# A fitted model's guesses for possibly hypothetical materials

ML-DFT (r2SCAN) predicts that Nb3Hf deposited on a-Al2O3 (remark: a learned potential made the glass; this method failed a lab check) has an effective work function of 3.78 eV. ML-r²SCAN+rVV10, quasi-harmonic to first order predicts that Ba4 Ce1 Li4 S10 Th1 in Cmmm, #65 has a mean linear thermal expansion at 300 K by r2SCAN of 16.4 10⁻⁶/K. ML-DFT (r2SCAN) gives Ni7Zn3Si4 in P3m1 a formation energy of -0.40 eV/atom. ML-DFT (r2SCAN) gives the Al host with Au solute at T = 650 K a free energy of segregation to grain boundaries of -0.44 eV. ML-DFT (r2SCAN) predicts that Mg5 Sn2 in Ibam, #72 has a formation energy of -0.12 eV/atom. ML-DFT (r2SCAN) gives the (10-10) Al3 Ge2 O14 Sb1 Sr3 surface in P321, #150 a surface energy of 1.25 J/m2. ML-DFT (r2SCAN) gives the (111) L12 PdPt3 surface a surface energy of 1.64 J/m2. ML-r²SCAN+rVV10 predicts that Cs3 I4 In1 in Im-3m, #229 has a hole mass of 0.90 m_e. ML-HSE06 with spin-orbit coupling where it matters, averaged at 300 K, over all directions gives AgCu3Ir4S8 in P1 a mean hole mass in HSE06 of 1.17 mₑ. ML-r²SCAN+rVV10 with HSE06 band edges predicts that Cl_S in P2 S6 Te1 in R3, #146 (under the most favorable growth conditions for the defect) (remark: further charges may be stable) has a formation energy with Fermi level in mid gap of 0.86 eV. ML-HSE06 + spin-orbit coupling gives the Zn0.0625Mg0.9375S0.4375Te0.5625/In0.1875Ga0.8125As0.8125P0.1875 heterojunction (substrate: InP(001)) (remark: this method failed a lab check) an electron barrier from the first layer into the second of -1.04 eV. an ML model of the study of a defect (r²SCAN+rVV10, against HSE06's band edges, with one trapped carrier's self-interaction removed) gives Pm_Ir in In1 Ir1 Na2 S4 in R-3m, #166 (remark: further charges may be stable) a defect's formation energy in mid-gap, under the growth that favours it of 1.16 eV.